Estimates for ideal, clean interfaces

We ran ML-predicted r²SCAN+rVV10 on Pm-3m NdB6(111) on top of R-3m MgAl2Se4(0001) (remark: this method failed a lab check: work of separation) and found that its ideal work of separation (W_sep) is 0.3 J/m².